# Surrogate-model predictions (not simulated directly)

[ML-r2SCAN] Sc3Ni2Pt (space group P4/mmm): formation energy with spin-orbit coupling = -0.7 eV/atom
[ML-r2SCAN+rVV10 shifted to the HSE06 gap] orthorhombic GaK2RbAs2 (space group #71): birefringence at 589 nm = 0.5
[ML-r2SCAN] monoclinic Na2CaN4O8 (space group #12): density = 2.3 g/cm³
[ML-r2SCAN] Hf5AlPb2 (space group I4/mcm): highest plasma frequency = 3.1 eV
[ML-r2SCAN] hexagonal FeHfC (space group #189): lowest plasmon = 20 eV
[ML-r2SCAN shifted to the HSE06 gap] CdCr3S4 (space group Pmn21): estimated onset above band gap = 0.09 eV
[ML-r2SCAN+U shifted to the HSE06 gap] monoclinic WGe2O6 (space group #15): refractive index at 589 nm = 2.0
[ML-r2SCAN shifted to the HSE06 gap] trigonal AlLiCs2H6 (space group #164): direct absorption at 589 nm = 0 per μm
[ML-r2SCAN+rVV10] hexagonal SnAs7IrPd10 (space group #187): cohesive energy = 4.3 eV/atom
[ML-r2SCAN+rVV10] cubic Y6CaSe8 (space group #225): reflectance (dip in reflectance) = 5 %
[ML-r2SCAN] hexagonal GaBiO3 (space group #187): Poisson ratio = 0.34
[ML-r2SCAN] tetragonal GaInCu2Pd2Hf2 (space group #115): mean interband ε2 from 800 to 2500 nm = 27
[ML-r2SCAN] rhombohedral Y4Mn3Mg (space group #166): elastic constant (C33) = 103 GPa
[ML-r2SCAN] Cd4Sb2I3 (space group Pbam): net magnetic moment = 0.00 μB/atom
[ML-r2SCAN+U shifted to the HSE06 gap] cubic Sc2Li3Na3F12 (space group #230): Abbe number = 94
[ML-r2SCAN] monoclinic TaAcO4 (space group #14): refractive index = 2.1